Surrogate-model predictions

Task: estimate the surrogate r2SCAN result for N migration by the vacancy mechanism in SiC (space group F-43m) (3C, on Si's site, paired with a vacancy of Si, charge -2).
Answer: migration barrier 5.27 eV